These calculated values have been blurred a little, so none is exact.

As for cubic FeNi3 (100) on a B2 TlCl (100) substrate (remark: this method failed a lab check: a barrier's change between two metals on one substrate), the Schottky barrier height for holes with approximate r²SCAN+rVV10 with HSE06 band edges comes out at 2.12 eV.
Next is a substitutional nitrogen impurity complexed with an interstitial nickel atom (N_{Si}–Ni_{i}) in elemental silicon (Si) (remark: the host may rearrange around N_Si–Ni_i(-1)), where approximate r²SCAN puts the binding energy of the complex for (N_{Si}-Ni_{i})′ formed from N_{Si}′ + Ni_{i}^{×} (positive = bound) at 1.38 eV.
We consider Sc replacing Ga or In at the interface of In0.5Ga0.5P grown on GaAs(001) (sheet concentration of 1.56×10¹⁴ atoms/cm²), for which the approximate HSE band offset shift (In0.5Ga0.5P − GaAs) is about 0.0 eV.
Modelling silicon at the hafnium position complexed with an interstitial nitrogen atom (Si_{Hf}–N_{i}) in monoclinic hafnium(IV) oxide (P2_1/c) (remark: N_i can rearrange into a lower defect) with approximate HSE, one finds that the binding energy of the complex for neutral pair from neutral constituents (positive = bound) is 1.4 eV.
According to approximate PBE0, the (+1/0) CTL above the VBM for carbon at the boron position complexed with a nitrogen-site vacancy (C_{B}–V_{N}) in c-boron nitride (remark: C_B–v_N can rearrange into a lower defect) equals 4.2 eV.
The value we adopt for the approximate r²SCAN+rVV10 unrelaxed work of adhesion of the Bi (0001)/1L-WS2 junction is about 0.2 J/m^2.
The approximate r²SCAN prediction for the valence band step from GaAs to Al0.5Ga0.5As of the Al0.5Ga0.5As-on-GaAs(001) heterointerface is about -0.35 eV.
The approximate HSE value of the (0/−1) CTL above the VBM for Al on Ge's site next to S on Ge's site in diamond-cubic Ge (Fd-3m) is 0.35 eV.
Our approximate r²SCAN+rVV10 with HSE06 band edges estimate of the valence band step from TiNBr to Bi2Te2Se for TiNBr on Bi2Te2Se (remark: unreliable, as it has next to no gap; this method failed a lab check: barrier for holes) is 1.17 eV.
With exchange and correlation described by approximate HSE, the (+3/+2) CTL below the CBM for nitrogen at the oxygen position complexed with an oxygen-site vacancy (N_{O}–V_{O}) in alpha-aluminum(III) oxide (R-3c) is about 7.13 eV.
Evaluating the energy of the lowest-lying structure found with net charge 0 and pair distance 5.55 Å, referenced to the closest pair for carbon at the silicon position complexed with carbon at the silicon position (C_{Si}–C_{Si}) in zinc-blende Si0.5Ge0.5 (atomically ordered alloy) (remark: C_Si–C_Si can rearrange into a lower defect) with approximate r²SCAN gives about -0.33 eV.
With exchange and correlation described by approximate r²SCAN+rVV10 with HSE06 band edges, the valence band step from ZrSeS to antimonene for ZrSeS on antimonene (remark: unreliable, as it has next to no gap; this method failed a lab check: barrier for holes) is about 1.55 eV.
For the conduction band step from Mo0.25W0.75S2 to WSi2N4 for a bilayer with WSi2N4 on top of Mo0.25W0.75S2, the approximate r²SCAN+rVV10 with HSE06 band edges value is 1.48 eV.
